Properties predicted by machine learning for real and hypothetical materials:

With ML-r²SCAN, we obtain for the (110) surface plane of Sc3Hf2Si4 (P21) a work function of 3.90 eV.